Machine-learning estimates (not first-principles results):

ML-r²SCAN+rVV10 predicts that R-3m Sr2NI(10-14) on F-43m AlSb(110) has an interface dipole of -1.78 eV.
ML-r²SCAN+rVV10 predicts that a fcc Au(111)/cubic GaAs(100) stack, fit 4 has an interface dipole of 0.06 eV.
ML-r²SCAN+rVV10 predicts that a tetragonal ZrH2(101)/orthorhombic BaGeO3(001) stack has an interface dipole of 2.22 eV.
ML-r²SCAN+rVV10 predicts that a cubic VN(100)/trigonal BaMg2P2(0001) stack has an interface dipole of 0.51 eV.
ML-r²SCAN+rVV10 gives Fd-3m C(100) on P-3c1 Mg4Ta2O9(0001) an interface dipole of 0.48 eV.
ML-r²SCAN+rVV10 gives a hexagonal Ti(0001)/monoclinic YTaO4(010) stack an interface dipole of 0.77 eV.
ML-r²SCAN+rVV10 gives a pyrite-type RuSe2(100)/tetragonal Ba3TiS5(001) stack an interface dipole of 1.14 eV.
ML-r²SCAN+rVV10 gives a rhombohedral AlF3(0001)/SiC(100) [F-43m] stack an interface dipole of 1.06 eV.